We used a machine-learned model to estimate what the named method would give for every value below; these are not calculations or measurements. Some random noise has been added.

For the 1NN complex of the Ti_i defect with Cd occupying one Ga site in zinc-blende GaP, the surrogate HSE06 association energy (energy released on pairing, with all species neutral) is about 2.6 eV.
Checked the surrogate HSE06 pair stabilization energy (energy saved by combining two neutral defects into a neutral complex) for the Mo_Ge substitutional defect as a nearest neighbour of the Ba_Ge substitutional defect in Ge and got 1.8 eV.
Surrogate HSE06 binding energy (cost of moving the two defects far apart, all species neutral) for P substituting for O directly beside an extra Ni atom between lattice sites in cuprite Cu2O: about 2.4 eV.
When the ZrGe2/Ge(001) interface with substitutional Sb (remark: an idealized interface) is treated with surrogate r2SCAN, the minimum segregation energy (interface minus semiconductor interior, at the most favourable site) is -1.3 eV.
Using surrogate HSE06, we find that the binding energy (cost of moving the two defects far apart, all species neutral) for the defect formed when a single Ge vacancy captures an extra Pt atom between lattice sites in Ge (Fd-3m) is 3.6 eV.
Result for the Pd(001)/rutile-type TiO2(110) stack with 10.5 atoms/nm² of C between the layers (remark: this method failed a lab check: a work of adhesion's change between two substrates), surrogate r2SCAN+rVV10 level, relaxed interfacial work of separation: about 0.91 J/m2.
What does surrogate r2SCAN give for the segregation energy (dopant energy at the best interface site minus that inside the semiconductor) of the Li_i defect at the interface that Si(111) forms with VIr (remark: an idealized interface)? -1.11 eV.
Next is a complex of the Ag_i defect and an interstitial Li atom at nearest-neighbour separation in Ge, where surrogate HSE06 puts the pair binding energy (neutral charge states, negative if unbound) at 0.9 eV.
With the surrogate HSE06 functional, the binding energy (neutral pair relative to its separate neutral parts, positive if bound) for a single C atom replacing O adjacent to C substituting for Si in SiO2 works out to 2.6 eV.
Property: neutral-state binding energy; system: an interstitial S atom and Ca occupying one Ti site side by side in SrTiO3; surrogate HSE06 value: 1.4 eV.
In the case of one Te atom in place of a host Si atom at the Si(111) face beneath a layer of Ca (remark: an idealized interface), the segregation energy (best interface site versus semiconductor bulk, negative values favour pile-up) from surrogate r2SCAN is -1.7 eV.
This section concerns F at an interstitial site where Ta2B meets Si(001) (remark: an idealized interface), whose minimum segregation energy (interface minus semiconductor interior, at the most favourable site) in surrogate r2SCAN is about -0.65 eV.
Surrogate HSE06 predicts the binding energy (drop in energy from two distant neutral defects to one neutral pair) for Sr on the Ti sublattice and a vacancy on the O sublattice on neighbouring sites in TiO2 (I41/amd) to be 5.1 eV.
We consider Ru substituting for Si and a single Ni atom replacing Ge in adjacent positions in the SiGe, ordered as zinc blende (the real alloy is random) lattice (remark: all defects neutral), for which the surrogate HSE06 defect-pair binding energy is 0.1 eV.
For the interfacial work of separation of the Ag(111)/FeB-type HfSi(111) interface with C impurities at 4.1e14 cm⁻² (remark: not checked against measurements), surrogate r2SCAN yields 1.5 J/m2.
When a single Nb interstitial sitting between the ScGe film and the Ge(111) surface (remark: an idealized interface) is treated with surrogate r2SCAN, the best-site segregation energy is about -2.2 eV.
For Zr at an interstitial site at the junction of Er5Si3 and SiGe(001) (remark: an idealized interface), the surrogate r2SCAN segregation energy per dopant atom is about -2.9 eV.
Note on an extra Sc atom between lattice sites next to Bi at a site normally held by O in hexagonal La2O3: neutral-pair binding energy (positive when the pair is more stable than its separate neutral parts) with surrogate HSE06 is about 3.5 eV.
